Learned estimates of DFT results for possibly hypothetical materials (not simulated directly):

crystal	symmetry	functional	frequency of the highest longitudinal optical (LO) mode at the Γ point [cm^-1]
Ca1 Ga2 S2 Se1	Cc, no. 9	ML-r²SCAN+rVV10	387
Cl1 Er1 Se1	Pmmn, no. 59	ML-r²SCAN+rVV10	282
Au31 S16 Tl1	R-3m, no. 166	ML-r²SCAN+rVV10	391
Cu1 Fe2 Ga1 Te4	I-42m, no. 121	ML-r²SCAN	224
Na3AuO3	P42/mnm	ML-r²SCAN	637
Mg6MnO8	Fm-3m	ML-r²SCAN+U	697
Ca1 I1 O3	P2_1/c, no. 14	ML-r²SCAN	756
Ag1 Au1 Na2 O4	P6_322, no. 182	ML-r²SCAN	631
B2 Hg3 K3 Li3 S8	P-1, no. 2	ML-r²SCAN+rVV10	913
As1 Cs2 H1 Sn1	C2/c, no. 15	ML-r²SCAN+rVV10	1370
As2 Ga2 O7 Sr1	R32, no. 155	ML-r²SCAN	928
Ba3 Ge2 Mo1 O9	C2/m, no. 12	ML-r²SCAN+U	751
Sc3Tl8Ag3HgF22	I4/mmm	ML-r²SCAN	553
SrCaSSe	R3m	ML-r²SCAN+rVV10	294
CuTeO2(OH)	Cmc21	ML-r²SCAN+U	3591
BaAl2GeAs2O9	P63	ML-r²SCAN	947